Estimated by a model fitted to DFT

monoclinic HfO2 [P21/c], one Na atom in place of a host Hf atom adjacent to the Mn interstitial
functional: ML-HSE06
remark: shallow levels aren't counted
-1/-2 charge-state transition energy above the VBM: 3.61 eV

alpha-quartz SiO2 [P3221], C on Si's site next to Ca on Si's site
functional: surrogate HSE06
remark: shallow levels aren't counted
ε(-1/-2) − E_V: 3.45 eV